Machine-learning estimates, not calculations

* 4H-carborundum (P63mc), F_i-Cu_Si complex: ML-HSE06 (remark: shallow levels aren't counted) (2-/-) level's depth below the conduction band minimum 1.65 eV